# Surrogate-model predictions for real and hypothetical materials (not simulated directly)

Calculations on a-Ga0.9Ti0.1O1.13N0.28/MoTe2 monolayer with ML-r²SCAN with hybrid band edges (remark: a learned potential made the glass; this method failed a lab check) yield a conduction band offset (CBO, the insulator minus the semiconductor) of -0.15 eV.
Calculations on a-Hf0.6Lu0.4O1.8/GaN with ML-r²SCAN with hybrid band edges (remark: a learned potential made the glass; this method failed a lab check) yield a conduction band offset (CBO, the insulator minus the semiconductor) of 1.77 eV.